Rough figures, taken from calculations and perturbed at random.

Note on a complex of a fluorine atom occupying an oxygen lattice site and a magnesium atom occupying an aluminum lattice site (F_O–Mg_Al) in theta-Al2O3: binding energy (positive if they attract) (Fermi level at mid-gap) with approximate HSE06 is about 0.8 eV.
Property: binding energy (positive if they attract) (B_Si(+1) + Mg_Si(+1) → B_Si–Mg_Si(+2)); system: a complex of a boron atom occupying a silicon lattice site and a magnesium atom occupying a silicon lattice site (B_Si–Mg_Si) in α-quartz SiO2 (P3_221) (remark: the host may rearrange around B_Si–Mg_Si(+2); the host may rearrange around Mg_Si(+1); a lower state of Mg_Si(+1) may be missing); approximate HSE06 value: 1.9 eV.
Based on approximate PBE0, the binding energy (positive if they attract) (F_O(+1) + v_O(-2) → F_O–v_O(-1)) for a complex of a fluorine atom occupying an oxygen lattice site and an oxygen-site vacancy (F_O–V_O) in ferroelectric orthorhombic HfO2 is estimated at about 0.43 eV.
The short answer is that the approximate HSE06 binding energy (positive if they attract) (Fermi level at the valence band's top) for Al on Si's site next to P on Si's site in diamond cubic Si (Fd-3m) is about 0.77 eV.
Note that the approximate HSE06 binding energy (positive if they attract) (Fermi level at the valence band's top) for F on O's site next to Sn on In's site in InGaZnO4 (P2/m, an ordered alloy) is about -0.53 eV.
The value we adopt for the approximate PBE0 binding energy (positive if they attract) (O_N(+1) + v_Al(-2) → O_N–v_Al(-1)) of O on N's site next to a vacancy of Al in wurtzite AlN (P63mc) (remark: v_Al can rearrange into a lower defect) is about 2.5 eV.
Applied to P on Se's site next to a vacancy of W in 2H-WSe2 (P63/mmc) (remark: P_Se–v_W(+1) can rearrange into a lower defect; P_Se–v_W can rearrange into a lower defect), approximate HSE06 gives the binding energy (positive if they attract) (P_Se(0) + v_W(0) + h⁺ → P_Se–v_W(+1)) as about 0.80 eV.
Note that the approximate HSE06 binding energy (positive if they attract) (Fermi level at mid-gap) for a complex of a scandium atom occupying an aluminum lattice site and the hydrogen interstitial (Sc_Al–H_i) in 2H-AlN is about 0.59 eV.
We consider a complex of a carbon atom occupying an oxygen lattice site and a niobium atom occupying a hafnium lattice site (C_O–Nb_Hf) in m-HfO2, for which the approximate HSE06 binding energy (positive if they attract) (C_O(+2) + Nb_Hf(+1) → C_O–Nb_Hf(+3)) is 0.86 eV.
The predicted binding energy (positive if they attract) (Mg_B(-1) + O_N(+1) → Mg_B–O_N(0)) for a complex of a magnesium atom occupying a boron lattice site and an oxygen atom occupying a nitrogen lattice site (Mg_B–O_N) in h-BN, using approximate HSE06, is 3.51 eV.
Evaluating the binding energy (positive if they attract) (Fermi level at the conduction band's bottom) for a complex of a fluorine atom occupying an oxygen lattice site and a zirconium atom occupying a lanthanum lattice site (F_O–Zr_La) in A-type La2O3 (remark: a level of F_O–Zr_La(-2) may be missing) with approximate HSE06 gives 0.19 eV.
Modelling a complex of a fluorine atom occupying an oxygen lattice site and the hydrogen interstitial (F_O–H_i) in InGaZnO4 (P2/m, modeled as an ordered alloy) with approximate r2SCAN, one finds that the binding energy (positive if they attract) (F_O(+1) + H_i(+1) → F_O–H_i(+2)) is -0.4 eV.
